Estimated by a model fitted to DFT

Within ML-predicted r2SCAN, Ga_i^+1 in fluorite CaF2 is found to have an activation energy for migration of 1.1 eV. Substitutional Sb on the Si site and Li at an interstitial site side by side in silicon was studied in estimated HSE06, where its binding energy (positive if they attract) (Sb_Si(+1) + Li_i(+1) → Sb_Si–Li_i(+2)) equals -0.4 eV. The C_Ge-C_O pair in rutile GeO2 in P42/mnm was studied in ML-predicted HSE06, where its defect-pair binding energy for C_Ge(0) + C_O(0) → C_Ge–C_O(0) equals 1.72 eV. Within ML-HSE06, a complex of Al at a C site and a Pt atom occupying a C site in cubic diamond (C) (remark: shallow levels aren't counted) is found to have a charge transition level (-2/-3) below the conduction band minimum of 0.31 eV. P on O's site next to interstitial Fe in InGaZnO4 in P2/m (an ordered alloy) was studied in ML-HSE06, where its binding energy (positive if they attract) (between neutral defects) equals 1.63 eV. Within estimated HSE06, a complex of a Li_In substitution and a missing As atom in CuAu-I ordered InGaAs2 in P-4m2 (an ordered alloy) is found to have a binding energy of the pair in charge state -1 of 1.01 eV. A nearest-neighbor pair of an oxygen interstitial and an extra, interstitial potassium atom in rock-salt MgO was studied in surrogate HSE06, where its binding energy (positive if they attract) (K_i(+1) + O_i(0) → K_i–O_i(+1)) equals 0.18 eV. A lithium interstitial beside boron on the tin site in litharge-type SnO was studied in surrogate HSE06 (remark: shallow levels aren't counted), where its +2/0 ionization level above the VBM equals 0.13 eV. Within estimated HSE06, P on Si's site next to Te on C's site in 4H-SiC is found to have a binding energy (positive if they attract) (P_Si(+1) + Te_C(0) + e⁻ → P_Si–Te_C(0)) of 0.9 eV. The Sn-on-Al substitution and the Al interstitial on neighbouring sites in α-Al2O3 in R-3c was studied in estimated HSE06 (remark: shallow levels aren't counted), where its ε(+4/+2) − E_V equals 3.54 eV. A nearest-neighbor pair of Sn on the Hf site and N at an O site in m-HfO2 was studied in ML-estimated HSE06, where its binding energy (positive if they attract) (N_O(-1) + Sn_Hf(0) → N_O–Sn_Hf(-1)) equals 0.3 eV. Mg occupying one Zr site directly beside the K-on-Zr substitution in baddeleyite (ZrO2) was studied in ML-predicted HSE06, where its binding energy (attraction positive) for K_Zr(0) + Mg_Zr(0) → K_Zr–Mg_Zr(0) equals 1.65 eV. Within ML-HSE06, B on Zn's site next to Fe on Zn's site in zinc-blende ZnSe is found to have a binding energy of the complex formed via B_Zn(+1) + Fe_Zn(0) → B_Zn–Fe_Zn(+1) of 0.16 eV. The Lu_Ge-O_i complex in diamond-cubic Ge in Fd-3m was studied in ML-HSE06 (remark: shallow levels aren't counted), where its transition level above valence band (+1/-1) equals 0.25 eV. Within ML-estimated HSE06, substitutional Sc on the Mo site in the first coordination shell of a single Sc atom replacing Mo in 2H-MoS2 (remark: shallow levels aren't counted) is found to have a ε(-2/-3) − E_V of 1.04 eV. Fe on the Al sublattice as a nearest neighbour of the C-on-Al substitution in wurtzite AlN was studied in estimated HSE06, where its complex binding energy, C_Al(+1) + Fe_Al(0) → C_Al–Fe_Al(+1) equals 0.25 eV. A nearest-neighbor pair of a vacancy on the O site and Ni substituting for Sc in cubic Sc2O3 was studied in surrogate HSE06 (remark: shallow levels aren't counted), where its location of ε(+1/0) above the valence band edge equals 3.82 eV. The first-neighbour pair formed by one In atom in place of a host Hf atom and substitutional Ni on the Si site in HfSiO4 in I41/amd was studied in surrogate HSE06, where its binding energy of the -4 complex equals -0.81 eV. The nearest-neighbour pair of a single Ga atom replacing Sn and a single Fe interstitial in rutile SnO2 was studied in surrogate HSE06 (remark: shallow levels aren't counted), where its transition level above valence band (+2/+1) equals 1.35 eV. Within ML-HSE06, the nearest-neighbour pair of one Al atom in place of a host La atom and the As-on-La substitution in hexagonal La2O3 in P-3m1 is found to have a charge-conserving binding energy for Al_La(0) + As_La(0) → Al_La–As_La(0) of 0.38 eV. Within estimated HSE06, Br on N's site next to Li on Ga's site in wurtzite GaN is found to have a binding energy (positive if they attract) (Br_N(+2) + Li_Ga(-2) → Br_N–Li_Ga(0)) of 2.96 eV. Within estimated HSE06, substitutional Sc on the Hf site and Ga at a site normally held by Hf side by side in Hf0.5Zr0.5O2 in hafnia's polar orthorhombic form, with Hf and Zr in alternate (001) planes is found to have a pair binding energy (Ga_Hf(0) + Sc_Hf(0) → Ga_Hf–Sc_Hf(0)) of 0.82 eV. Within ML-estimated r2SCAN, substitutional Mg on the Si sublattice diffusing with a Si vacancy in TiSi2 in Fddd (C54) is found to have a migration enthalpy of 1.18 eV. Within surrogate HSE06, N substituting for As beside substitutional Mo on the Ga sublattice in zinc-blende GaAs in F-43m is found to have a binding energy (positive if they attract) (Mo_Ga(+1) + N_As(0) → Mo_Ga–N_As(+1)) of 0.42 eV. Zr on the Zn sublattice and a vacancy on the Zn sublattice side by side in wurtzite ZnO in P63mc was studied in estimated HSE06, where its pair binding energy at total charge +1 equals 1.54 eV. A complex of a tantalum atom occupying a silicon site and substitutional zinc on the silicon sublattice in ZrSiO4 in I41/amd was studied in ML-predicted HSE06, where its binding energy, neutral complex from neutral partners equals 4.68 eV. Within ML-predicted HSE06, Mo on Ga's site next to interstitial Ga in monoclinic Ga2O3 is found to have a binding energy, neutral complex from neutral partners of 0.76 eV. Interstitial I atoms in the -1 charge state in WSe2 (bulk 2H) was studied in ML-predicted r2SCAN, where its energy barrier for diffusion (excluding formation) equals 1.31 eV. Interstitial C diffusion in Si3N4 in P63/m (β-phase, charge -2) was studied in ML-predicted r2SCAN, where its diffusion barrier equals 1.01 eV. Within surrogate HSE06, the Hf_B-Hf_B pair in c-BAs is found to have a E_B (neutral) of -0.16 eV. Within surrogate HSE06, an interstitial Cr atom directly beside interstitial N in wurtzite BeO is found to have a binding energy associated with Cr_i(+2) + N_i(0) → Cr_i–N_i(+2) of 2.05 eV. Within ML-predicted HSE06, a complex of the O interstitial and substitutional Mg on the Si site at nearest-neighbour separation in α-quartz SiO2 in P3221 (remark: shallow levels aren't counted) is found to have a transition level above valence band (0/-1) of 2.66 eV.